{"compound": "Cd₃SeS₂", "space_group": "Fdd2", "method": "ML-r²SCAN+rVV10 and r²SCAN", "maximum shear piezoelectric charge constant [pC/N]": 13}
{"compound": "InAs(110) (F4̄3m) grown on Mg₃P₂O₈(011) (P2₁/c)", "method": "ML-r²SCAN+rVV10", "potential step due to the interface dipole [eV]": -0.4}
{"compound": "CrNbO₃", "space_group": "R3̄", "system": "at 300 K", "method": "ML-r²SCAN+U", "frequency ω at which the normalized cumulative κL reaches 50% [cm^-1]": 80}
{"compound": "MnAl₁₀Fe₄Sb", "space_group": "P6̄m2", "method": "ML-DFT (r2SCAN)", "magnitude of the spin polarization at the Fermi level [%]": 1}